amorphous SiO2/HfO2 with an oxide layer of 50% Be and 50% V; ML-r2SCAN meta-GGA (remark: a learned potential made the glass; this method failed a lab check; the HfO2 is largely crystalline); threshold shift -0.007 V